Estimated by a model fitted to DFT

| crystal | theory | remark | result |
|---|---|---|---|
| hexagonal MoP (10-11)/Mn5Si3-type Y5Si3 (10-10) interface | surrogate r²SCAN+rVV10 | - | interface separation energy 3.5 J m-2 |
| tetragonal MoSi2 (001)/hexagonal Sc5Si3 (0001) interface | surrogate r²SCAN+rVV10 | - | interface separation energy 3.2 J m-2 |
| β-Co (110)/rhombohedral RbLuSe2 (10-14) interface | surrogate r²SCAN+rVV10 | this method failed a lab check: work of separation | interface separation energy 1 J m-2 |
| hexagonal Hf5Ge3 (10-10)/hexagonal CaP (10-10) interface | surrogate r²SCAN+rVV10 | this method failed a lab check: work of separation | interface separation energy 3.2 J m-2 |
| tetragonal CuAl2 (110)/wurtzite-derived Mg2PN3 (100) interface | surrogate r²SCAN+rVV10 | this method failed a lab check: work of separation | interface separation energy 1.7 J m-2 |
| cubic ZrO2 (111)/trigonal SrMg2N2 (0001) interface | surrogate r²SCAN+rVV10 | - | interface separation energy 1.8 J m-2 |
| R-3m Pt3Te4(0001) on Pm-3m Ba3SnO(111) | surrogate r²SCAN+rVV10 | - | interface separation energy 1.3 J m-2 |
| cubic Ca3BiN (110)/tetragonal CuInSe2 (110) interface | surrogate r²SCAN+rVV10 | - | interface separation energy 1.1 J m-2 |
| P63/mmc BaNiO3(10-10) on I4/mmm Li2CN2(101) | surrogate r²SCAN+rVV10 | - | interface separation energy 0.7 J m-2 |
| hexagonal AlB2 (10-11)/MAX-phase Ti2GaN (0001) interface | surrogate r²SCAN+rVV10 | - | interface separation energy 4.7 J m-2 |
| rhombohedral B13C2 (01-12)/tetragonal Pd4Se (100) interface | surrogate r²SCAN+rVV10 | - | interface separation energy 4.4 J m-2 |
| tetragonal TiAl (001)/B1 HoS (100) interface | surrogate r²SCAN+rVV10 | - | interface separation energy 2.5 J m-2 |
| orthorhombic Cu2SnTe3 (010)/half-Heusler DyNiSb (110) interface | surrogate r²SCAN+rVV10 | this method failed a lab check: work of separation | interface separation energy 1.4 J m-2 |
| FeB-type TiB (001)/orthorhombic Ag3Sn (001) interface | surrogate r²SCAN+rVV10 | - | interface separation energy 2.7 J m-2 |
| Ti (0001)/NbB (111) (CrB type) interface | surrogate r²SCAN+rVV10 | this method has passed no lab check, and failed one on pairs that react | work of interfacial separation per unit area 4.9 J m-2 |
| tetragonal Nb5Ge3 (110)/orthorhombic Mo2C (010) interface | surrogate r²SCAN+rVV10 | - | interface separation energy 4.8 J m-2 |
| scheelite-type SrZnF4 (001)/orthorhombic Bi2SiO5 (100) interface | surrogate r²SCAN+rVV10 | - | interface separation energy 1.7 J m-2 |
| R-3m Bi4Se3(0001) on P6/mmm BaAg5(10-10) | surrogate r²SCAN+rVV10 | - | interface separation energy 1.4 J m-2 |
| Zn (0001)/VC (110) (rock salt type) interface | surrogate r²SCAN+rVV10 | this method has passed no lab check, and failed one on pairs that react | work of interfacial separation per unit area 2.7 J m-2 |
| cubic LaRu2 (111)/cubic YMg (110) interface | surrogate r²SCAN+rVV10 | - | interface separation energy 2.1 J m-2 |
| Fm-3m Ir(111) on P63/mmc Ti(10-10) | surrogate r²SCAN+rVV10 | - | interface separation energy 6.2 J m-2 |
| cubic LaPt2 (110)/cubic BAs (110) interface | surrogate r²SCAN+rVV10 | this method failed a lab check: work of separation | interface separation energy 2.2 J m-2 |
| Ba (110)/ScPO4 (100) (zircon type) interface | surrogate r²SCAN+rVV10 | this method failed a lab check: a work of adhesion's change between two substrates | work of interfacial separation per unit area 0.8 J m-2 |
| trigonal NiTe2 (0001)/hexagonal Hf5Al3N (10-10) interface | surrogate r²SCAN+rVV10 | - | interface separation energy 1.8 J m-2 |
| MgCu2-type ZrW2 (100)/cubic RbI (100) interface | surrogate r²SCAN+rVV10 | this method failed a lab check: work of separation | interface separation energy 1 J m-2 |
| tetragonal Ba2Nb5O9 (001)/P-AuBr (001) interface | surrogate r²SCAN+rVV10 | this method failed a lab check: work of separation | interface separation energy 1 J m-2 |
| Fm-3m TiN(100) on Cmcm ScSi(010) | surrogate r²SCAN+rVV10 | - | interface separation energy 1.5 J m-2 |
| cubic V3Sb (100)/tetragonal CoPt (100) interface | surrogate r²SCAN+rVV10 | - | interface separation energy 4.5 J m-2 |
| rhombohedral RbYS2 (0001)/rhombohedral SmSI (0001) interface | surrogate r²SCAN+rVV10 | - | interface separation energy 0.3 J m-2 |
| orthorhombic Nb2B3 (010)/tetragonal HgCdTe2 (001) [zincblende (100)] interface | surrogate r²SCAN+rVV10 | this method failed a lab check: work of separation | interface separation energy 2.1 J m-2 |
| cubic TiC (100)/cubic ZnSe (110) interface | surrogate r²SCAN+rVV10 | this method failed a lab check: work of separation | interface separation energy 0.5 J m-2 |
| cubic LaZn (110)/cubic ScNiBi (110) interface | surrogate r²SCAN+rVV10 | this method failed a lab check: work of separation | interface separation energy 2 J m-2 |